Crystal	Theory	Remark	n-type Schottky barrier height [eV]
VS2 contact to 1L-GeS	ML-r2SCAN+rVV10 with HSE06 band edges	this method failed a lab check	2.09
PdBi2 contact to 1L-antimonene	ML-r2SCAN+rVV10 with HSE06 band edges	this method failed a lab check	0.55
monolayer PtSe2 on 1T-TaSe2	ML-r2SCAN+rVV10 with HSE06 band edges	this method failed a lab check	0.86
Re(0001) contact to 1L-antimonene	ML-r2SCAN+rVV10 with HSE06 band edges	this method failed a lab check	0.76